Surrogate-model predictions

ML-predicted HSE06 gives Au on the Si sublattice with a single Ag atom replacing Si as its nearest neighbour in diamond cubic Si in Fd-3m (remark: shallow levels aren't counted) a transition level below conduction band (0/-1) of 0.45 eV.
ML-predicted HSE06 predicts that C in place of one Ga atom paired with an extra, interstitial O atom in wurtzite GaN (remark: shallow levels aren't counted) has a transition level below conduction band (+1/-1) of 1.1 eV.